| formula | symmetry | functional | volume-normalised absorption cross-section of a small spherical particle in water over 400–700 nm [μm²/μm³] |
|---|---|---|---|
| Sr-Ni-Sn compound Sr2NiSn3 | Cm | ML-r2SCAN | 15 |
| Ta3IrAl2N | Fd-3m | ML-r2SCAN | 14 |
| yttrium sodium selenide Y8NaSe7 | Fm-3m | ML-r2SCAN | 51 |
| SrGeAs | P4/nmm | ML-r2SCAN+rVV10 | 18 |
| Ba3Co2Ga9 | Immm | ML-r2SCAN | 14 |
| Ir-Mg compound IrMg3 | P4/mbm | ML-r2SCAN | 20 |
| lutetium tin selenide Lu7Sn2Se2 | Imm2 | ML-r2SCAN | 17 |
| Pt-Fe-Al compound PtFe2Al3 | P4/mmm | ML-r2SCAN | 18 |
| SrPd2ZnGa2 | P-3m1 | ML-r2SCAN | 28 |
| La2Co4GeAl | P-3m1 | ML-r2SCAN | 20 |
| Ag-Mg-Ni compound AgMg2Ni | Cmcm | ML-r2SCAN | 17 |
| LiGe3As3Rh3 | R-3m | ML-r2SCAN | 11 |